Estimated by a model fitted to DFT

bixbyite Y2O3, Cl_O-Mg_Y complex
functional: ML-estimated HSE06
defect-pair binding energy for Cl_O(0) + Mg_Y(-1) → Cl_O–Mg_Y(-1): 0.91 eV

α-quartz SiO2 (P3221), vacancy of O next to interstitial F
functional: ML-estimated HSE06
pair binding energy (v_O(0) + F_i(-1) → v_O–F_i(-1)): 0.49 eV

diamond, single Al atom replacing C in the first coordination shell of interstitial O
functional: surrogate HSE06
energy gain upon Al_C(-1) + O_i(0) → Al_C–O_i(-1): 0.91 eV

HfZrO4 (Pc), Be at a site normally held by Zr with substitutional Cu on the Zr site as its nearest neighbour, an ordered alloy
functional: ML-predicted HSE06
association energy for Be_Zr(-2) + Cu_Zr(-2) → Be_Zr–Cu_Zr(-4): 0.03 eV

2H-MoS2, interstitial Na in the first coordination shell of one Cl atom in place of a host S atom
functional: ML-HSE06
energy lowering upon pairing, Cl_S(0) + Na_i(+1) + e⁻ → Cl_S–Na_i(0): 0.08 eV

bromellite (BeO), nearest-neighbor pair of a Li_Be substitution and chlorine on the oxygen site
functional: ML-predicted HSE06
binding energy (positive if they attract) (between neutral defects): 9.12 eV

zinc-blende ZnS, Cu occupying one Zn site with C substituting for S as its nearest neighbour
functional: ML-HSE06
binding energy of the pair in charge state +2: 1.14 eV

4H-SiC, sulfur substituting for carbon next to a Co_i interstitial
functional: ML-HSE06
binding energy (attraction positive) for S_C(+1) + Co_i(0) → S_C–Co_i(+1): 0.99 eV